At the ML-r²SCAN level, Hf₃VPd₁₂ [P4/mmm] shows a CIELAB lightness of 81.5.

At the ML-r²SCAN level, Ca2IrPtSb4 [Amm2] shows a CIELAB lightness of 73.2.

According to ML-r²SCAN, Y₂Rh₆ZnAu [C2/m] has a CIELAB lightness of 82.8.

At the ML-r²SCAN level, FeIrGe2 [Pmc21] shows a CIELAB lightness of 75.5.

At the ML-r2SCAN+rVV10 level, InGaP [C2/m] shows a CIELAB lightness of 75.7.

At the ML-r²SCAN level, NbAl₃Zn₄Au₃ [P4/mmm] shows a CIELAB lightness of 81.0.

According to ML-r2SCAN+rVV10, NiSb₄S₈ [F4̄3m] has a CIELAB lightness of 64.1.

According to ML-r²SCAN, Ba₂MgZrO₆ [Fm3̄m] has a CIELAB lightness of 29.7.

According to ML-r²SCAN, Sc₃CoPd₂Sn₃ [P6̄2m] has a CIELAB lightness of 76.6.

According to ML-r²SCAN, palladium diantimonide [Fm3̄m] has a CIELAB lightness of 85.2.

At the ML-r²SCAN level, KTi₃N₄ [P3m1] shows a CIELAB lightness of 59.1.

At the ML-r²SCAN level, BaAu₃Ge₂ [Cmcm] shows a CIELAB lightness of 77.1.

At the ML-r²SCAN level, La₂MgPd₄Sn₃ [P4̄m2] shows a CIELAB lightness of 74.5.

At the ML-r²SCAN level, Zr₄IrCu [P4/mmm] shows a CIELAB lightness of 80.8.

According to ML-r²SCAN, Pt₂AuZn₅ [I4/mmm] has a CIELAB lightness of 87.8.

At the ML-r²SCAN level, Y₂Pd₃Ga₂ [C2/m] shows a CIELAB lightness of 77.0.

According to ML-r²SCAN, Sc₃Rh₃GeMg₂ [P6̄2m] has a CIELAB lightness of 76.2.

According to ML-r²SCAN, Y3Mg3Ge2Ag [P-62m] has a CIELAB lightness of 78.4.

According to ML-r²SCAN, YMg₇Ti₄Os₃ [C2/m] has a CIELAB lightness of 77.8.

According to ML-r²SCAN, V2Co3Si2 [R3m] has a CIELAB lightness of 80.0.

According to ML-r²SCAN, Gd₂Hf₅Al₁₁Pd₆Rh₄ [Cm] has a CIELAB lightness of 76.7.

According to ML-r²SCAN, BaAuAlGe2 [I4mm] has a CIELAB lightness of 75.8.

According to ML-r²SCAN, Pd₄RuIr [P4/mmm] has a CIELAB lightness of 90.1.

According to ML-r²SCAN, IrRh₅Al₆ [Immm] has a CIELAB lightness of 72.5.

According to ML-r²SCAN, BaRhAgGe [P4/nmm] has a CIELAB lightness of 72.9.

According to ML-r²SCAN, BaPd₆In₆ [Immm] has a CIELAB lightness of 80.7.

According to ML-r²SCAN, Y₃IrPtAl₂Sn₂ [Amm2] has a CIELAB lightness of 73.9.

According to ML-r²SCAN, Y₆SiTe₂Se₃ [C2/m] has a CIELAB lightness of 56.7.

At the ML-r2SCAN+rVV10 level, Sr5YSe6 [C2/m] shows a CIELAB lightness of 37.7.

At the ML-r²SCAN level, Al₂PtCu₂AuMo₂ [P4̄m2] shows a CIELAB lightness of 78.4.

At the ML-r²SCAN level, Sm₃Nb₆Ge₂B₆ [P6/mmm] shows a CIELAB lightness of 75.5.

At the ML-r²SCAN level, Ba₃In₂GaSi₃ [P3] shows a CIELAB lightness of 72.9.